A fitted model's guesses for materials that may not exist

Calculations on GdO24Sm15 in C2, no. 5 with ML-r²SCAN (remark: 4f levels left out) yield a predicted volumetric deformation potential of the energy gap of -2.31 eV. With ML-r²SCAN+rVV10, we obtain for AsH13C6ClO in P-1, no. 2 a predicted volumetric deformation potential of the energy gap of 0.32 eV. With ML-r²SCAN+U, we obtain for Ca4O24Si8Sn3Zn in P2, no. 3 a predicted volumetric deformation potential of the energy gap of 2.75 eV. Calculations on MgZnS2 in Pmc21 with ML-r²SCAN yield a predicted volumetric deformation potential of the energy gap of -4.52 eV. With ML-r²SCAN+U, we obtain for F9Ti2V in P-1, no. 2 a predicted volumetric deformation potential of the energy gap of 0.45 eV. With ML-r²SCAN, we obtain for Ca4GeN8SnSr4 in P21, no. 4 a predicted volumetric deformation potential of the energy gap of -3.74 eV. With ML-r²SCAN, we obtain for Nd3Sc5O12 in P1 (remark: 4f levels left out) a predicted volumetric deformation potential of the energy gap of -1.51 eV. Calculations on copper niobate in P63/m, no. 176 with ML-r²SCAN yield a predicted volumetric deformation potential of the energy gap of 0.74 eV. Calculations on CaNiO8SrV2 in P-1, no. 2 with ML-r²SCAN+U yield a predicted volumetric deformation potential of the energy gap of 1.18 eV. Calculations on Ge9S22Se12Sn3Y12 in P1, no. 1 with ML-r²SCAN+rVV10 yield a predicted volumetric deformation potential of the energy gap of 2.44 eV. With ML-r²SCAN, we obtain for MgO8S2Zn in P21/c, no. 14 a predicted volumetric deformation potential of the energy gap of -4.82 eV. Calculations on CdCs6F14Hg in Cm, no. 8 with ML-r²SCAN+U yield a predicted volumetric deformation potential of the energy gap of 0.63 eV. Calculations on Cl2Cs2O6SnV2 in Cmm2, no. 35 with ML-r²SCAN+U yield a predicted volumetric deformation potential of the energy gap of 1.48 eV. With ML-r²SCAN, we obtain for Sc18Si2Ge2At3O43 in R-3 a predicted volumetric deformation potential of the energy gap of -0.76 eV. With ML-r²SCAN+rVV10, we obtain for Ca4Se3Te in P2/c, no. 13 a predicted volumetric deformation potential of the energy gap of 2.66 eV. With ML-r²SCAN+rVV10, we obtain for MgNSbSr2 in P21/m, no. 11 a predicted volumetric deformation potential of the energy gap of 1.14 eV.